At the ML-r2SCAN+rVV10 level, C2/m TaTe2(20-1) on Fm-3m SrO(100) (remark: this method failed a lab check) shows an ideal work of separation (W_sep) of 0.4 J m-2.
At the ML-r2SCAN+rVV10 level, LuTaO₄(010) (P2/c) covered by Fe₂B(101) (I4/mcm) (remark: this method failed a lab check) shows an ideal work of separation (W_sep) of 1.1 J m-2.
According to ML-r2SCAN+rVV10, ZnF₂(101) (P4₂/mnm) covered by MgPd(110) (Pm3̄m) (remark: this method failed a lab check) has an ideal work of separation (W_sep) of 1.3 J m-2.
According to ML-r2SCAN+rVV10, Zn(0001) (P6₃/mmc) covered by AuSn₄(010) (Ccce) (remark: this method failed a lab check) has an ideal work of separation (W_sep) of 0.9 J m-2.
According to ML-r2SCAN+rVV10, YScO₃(100) (Pnma) covered by V₈N(110) (P4₂/mnm) (remark: this method failed a lab check) has an ideal work of separation (W_sep) of 2.4 J m-2.
According to ML-r2SCAN+rVV10, NbO(100) (Pm3̄m) covered by SrTiO₃(110) (Pm3̄m) (remark: this method failed a lab check) has an ideal work of separation (W_sep) of 2.4 J m-2.
At the ML-r2SCAN+rVV10 level, TiC(100) (Fm3̄m) covered by Cs₂HgO₂(101) (I4/mmm) (remark: this method failed a lab check) shows an ideal work of separation (W_sep) of 0.3 J m-2.
According to ML-r2SCAN+rVV10, CsPbCl₃(100) (Pm3̄m) covered by Ta₃AlC₂(0001) (P6₃/mmc) (remark: this method failed a lab check) has an ideal work of separation (W_sep) of 1.7 J m-2.
At the ML-r2SCAN+rVV10 level, InGaP₂(001) (P4̄m2) [zincblende (100)] covered by SiC₂N₄(110) (Pn3̄m) (remark: this method failed a lab check) shows an ideal work of separation (W_sep) of 0.4 J m-2.
At the ML-r2SCAN+rVV10 level, Co₂AlSi₂(011̄1) (P3̄m1) covered by HfSe₂(0001) (P3̄m1) (remark: this method failed a lab check) shows an ideal work of separation (W_sep) of 0.6 J m-2.
At the ML-r2SCAN+rVV10 level, Be(101̄0) (P6₃/mmc) covered by Fe₃Al₂Si₄(001) (Cmcm) (remark: this method failed a lab check) shows an ideal work of separation (W_sep) of 3.2 J m-2.
According to ML-r2SCAN+rVV10, I-43m Li3NbO4(100) on I-42d AgAlTe2(101) (remark: this method failed a lab check) has an ideal work of separation (W_sep) of 0.5 J m-2.
According to ML-r2SCAN+rVV10, MgNb₂O₆(010) (Pbcn) covered by Ba₂SnO₄(001) (I4/mmm) (remark: this method failed a lab check) has an ideal work of separation (W_sep) of 1.3 J m-2.
At the ML-r2SCAN+rVV10 level, SrMg₂As₂(0001) (P3̄m1) covered by ScAuSn(110) (F4̄3m) (remark: this method failed a lab check) shows an ideal work of separation (W_sep) of 1.2 J m-2.
At the ML-r2SCAN+rVV10 level, InP(100) (F4̄3m) covered by ZnTe(110) (F4̄3m), coincidence cell 2 (remark: this method failed a lab check) shows an ideal work of separation (W_sep) of 0.9 J m-2.
According to ML-r2SCAN+rVV10, Fm-3m K2SiF6(111) on C2/m MgV2O6(001) (remark: this method failed a lab check) has an ideal work of separation (W_sep) of 0.3 J m-2.
At the ML-r2SCAN+rVV10 level, Cmc21 Ca3Ti2O7(110) on Pbcm TlF(100) (remark: this method failed a lab check) shows an ideal work of separation (W_sep) of 0.4 J m-2.
At the ML-r2SCAN+rVV10 level, LuPO₄(110) (I4₁/amd) covered by Ba₅Nb₄O₁₅(0001) (P3̄m1) (remark: this method failed a lab check) shows an ideal work of separation (W_sep) of 0.7 J m-2.
At the ML-r2SCAN+rVV10 level, Cmc21 BaMgF4(010) on R-3m MgAl2Se4(0001) (remark: this method failed a lab check) shows an ideal work of separation (W_sep) of 0.2 J m-2.
According to ML-r2SCAN+rVV10, Fm-3m Al(100) on Fd-3m PrPt2(110) (remark: this method failed a lab check) has an ideal work of separation (W_sep) of 3.4 J m-2.
According to ML-r2SCAN+rVV10, BP(111)B (F4̄3m) covered by Ge₂Sb₂Te₅(0001) (P3̄m1) (remark: this method failed a lab check) has an ideal work of separation (W_sep) of 0.6 J m-2.
According to ML-r2SCAN+rVV10, I4/mmm MoSi2(001) on P-3m1 BaMg2Sb2(10-11) (remark: this method failed a lab check) has an ideal work of separation (W_sep) of 1.0 J m-2.
At the ML-r2SCAN+rVV10 level, Si₃Ge(112) (P4̄m2) [diamond structure (110)] covered by Pd₁₃Te₃(100) (Fd3̄m) (remark: this method failed a lab check) shows an ideal work of separation (W_sep) of 3.4 J m-2.
At the ML-r2SCAN+rVV10 level, P-3m1 Nd2O2S(0001) on F-43m NbRuSb(110) (remark: this method failed a lab check) shows an ideal work of separation (W_sep) of 1.5 J m-2.